Estimates for ideal, clean interfaces

| formula | method | work of separation [J/m²] |
|---|---|---|
| hexagonal Ru(0001) covered by hexagonal VP(10-10) | ML-predicted r2SCAN+rVV10 | 3.91 |